Approximate values from a learned model for real and hypothetical materials:

amorphous AlHfScSrON (13 at.% Al, 11.8 at.% Hf, 10.1 at.% Sc, 7.1 at.% Sr, 43.5 at.% O and 14.5 at.% N) by ML-r²SCAN+rVV10 (remark: a learned potential made the glass) => Young's modulus E 122 GPa
amorphous Si-In-P (20 at.% In and 13 at.% P, balance Si) by ML-r²SCAN+rVV10 (remark: a learned potential made the glass) => Young's modulus E 82 GPa
amorphous silicon phosphorus lutetium oxide (P/(Si+P+Lu) = 0.34, Lu/(Si+P+Lu) = 0.21) by ML-r²SCAN+rVV10 (remark: a learned potential made the glass) => Young's modulus E 62 GPa
amorphous MgSiON (28.3 at.% Mg, 18.9 at.% Si, 26.4 at.% O and 26.4 at.% N) by ML-r²SCAN+rVV10 (remark: a learned potential made the glass) => Young's modulus E 150 GPa
amorphous hafnium tantalum barium oxide (Ta/(Hf+Ta+Ba) = 0.32, Ba/(Hf+Ta+Ba) = 0.16) by ML-r²SCAN+rVV10 (remark: a learned potential made the glass) => Young's modulus E 102 GPa
amorphous Si53Hf32Fe15 oxynitride with 50% N by ML-r²SCAN+rVV10 (remark: a learned potential made the glass) => Young's modulus E 146 GPa
amorphous titanium niobium oxide (Nb/(Ti+Nb) = 0.33) by ML-r²SCAN+rVV10 (remark: a learned potential made the glass) => Young's modulus E 103 GPa
amorphous tungsten lutetium oxide (W0.95Lu0.05O2.925) by ML-r²SCAN+rVV10 (remark: a learned potential made the glass) => Young's modulus E 38.6 GPa
amorphous germanium tellurium tantalum oxide (Ge0.78Te0.19Ta0.03O2.015) by ML-r²SCAN+rVV10 (remark: a learned potential made the glass) => Young's modulus E 49.0 GPa
amorphous Ge16Se61Te23 by ML-r²SCAN+rVV10 (remark: a learned potential made the glass) => Young's modulus E 14.9 GPa
amorphous Zn-Mg-O (cation ratio Zn:Mg = 68:32) by ML-r²SCAN+rVV10 (remark: a learned potential made the glass) => Young's modulus E 96 GPa
amorphous Ge28Se47S25 by ML-r²SCAN+rVV10 (remark: a learned potential made the glass) => Young's modulus E 13.3 GPa